Machine-learning estimates, not calculations

Crystal	Space group	System	Theory	Remark	Result
beta-Ga2O3	-	first-neighbour pair formed by Mn occupying one Ga site and a single Ga vacancy	ML-HSE06	-	fixed-charge binding energy for Mn_Ga(0) + v_Ga(-1) → Mn_Ga–v_Ga(-1) 0.84 eV
diamond cubic Si	Fd-3m	Na at an interstitial site as a nearest neighbour of Ag on the Si sublattice	estimated HSE06	-	pair binding energy (Ag_Si(-1) + Na_i(+1) → Ag_Si–Na_i(0)) 0.79 eV
wurtzite AlN	-	Fe_i-N_i complex	ML-predicted HSE06	-	binding energy (positive if they attract) (Fe_i(+1) + N_i(+1) → Fe_i–N_i(+2)) 0.51 eV
c-BN	-	Ga on the B site paired with P on the N site	ML-HSE06	shallow levels aren't counted	position of the +2/+1 level above the VBM 0.69 eV
quartz-type GeO2	-	Cu_i-Cu_i complex	ML-HSE06	-	reaction energy gain for Cu_i(+1) + Cu_i(+1) → Cu_i–Cu_i(+2) -0.42 eV
tetragonal O3SrTi	I4/mcm	defect pair of niobium on the strontium site and the vanadium interstitial	estimated HSE	-	association energy (Fermi level at the host's own trapped hole's level, energy released on pairing) 0.13 eV
garnet Y3Al5O12	-	Sn interstitial with charge 0	estimated r2SCAN	-	rate-limiting migration barrier 0.7 eV
CdTe	F-43m	vacancy-assisted Sb on Cd sites (with V_Cd), q = +1, zinc-blende	surrogate HSE06	-	activation energy for migration 1.68 eV
GaAs	-	substitutional Sr on the Ga sublattice diffusing with a Ga vacancy [-4], zinc-blende	estimated r2SCAN	-	migration barrier 2.38 eV
HfO2	Pca21	+2 state of Co_int, polar orthorhombic	ML-HSE06	-	hopping barrier for long-range diffusion 2.81 eV
zinc-blende SiC	-	Ge_Si-Ge_Si pair	ML-HSE06	-	neutral binding energy -0.06 eV
SiO2	-	interstitially diffusing Mg carrying total charge 0, α-quartz	estimated r2SCAN	-	kinetic barrier to long-range diffusion 0.61 eV
wurtzite GaN	P63mc	nearest-neighbor pair of a Fe atom at an interstitial site and a Ge atom occupying a Ga site	estimated HSE06	-	complex binding energy, Ge_Ga(+1) + Fe_i(0) → Ge_Ga–Fe_i(+1) 0.02 eV
germanium	-	P_Ge-K_i pair	ML-HSE06	-	energy released by the reaction P_Ge(+1) + K_i(+1) → P_Ge–K_i(+2) -0.29 eV
zinc-blende InP	-	Ga atom occupying a P site next to an O atom occupying a P site	estimated HSE06	shallow levels aren't counted	+2/+1 thermodynamic level (from VBM) 0.25 eV
α-Al2O3	-	substitutional Sn on the Al site next to the Co interstitial	ML-HSE06	-	binding energy of the -2 complex 0.81 eV
diamond	-	substitutional S on the C site and In occupying one C site on neighbouring sites	ML-estimated HSE06	-	pair binding energy at total charge +1 2.82 eV
GaSb	F-43m	mobile interstitial Ru [+4], zinc-blende	estimated HSE06	-	migration barrier 1.56 eV
SiGe, ordered as zinc blende (the real alloy is random)	-	S_Ge-Sb_Si pair	estimated HSE06	-	binding energy for E_F pinned at the valence band's top -0.39 eV
monoclinic ZrO2	-	Sn_Zr substitution paired with a missing Zr atom	estimated HSE06	shallow levels aren't counted	(-1/-2) level measured from the valence band maximum 2 eV
InGaZnO4	P2/m	complex of phosphorus on the zinc site and rhenium in place of one zinc atom, an ordered alloy	ML-predicted HSE06	shallow levels aren't counted	ε(+2/+1) − E_V 2.93 eV
bulk 2H-WS2	-	substitutional Na on the W sublattice next to interstitial Ni	ML-estimated HSE06	-	pair binding energy (Na_W(-2) + Ni_i(0) → Na_W–Ni_i(-2)) 1.44 eV
beta-Si3N4	-	one Ti atom in place of a host Si atom adjacent to substitutional Ti on the Si site	ML-predicted HSE06	shallow levels aren't counted	location of ε(-1/-2) above the valence band edge 4.19 eV
2H-WSe2	P63/mmc	nearest-neighbour pair of Re substituting for W and In occupying one W site	estimated HSE06	-	charge-conserving binding energy for In_W(-1) + Re_W(+1) → In_W–Re_W(0) 0.44 eV